Surrogate-model predictions

[ML-estimated HSE06 hybrid DFT] m-HfO2, Li–Ni complex (Li_i–Ni_Hf) (remark: shallow levels aren't counted): transition level ε(2+/+) measured from the VBM = 0.25 eV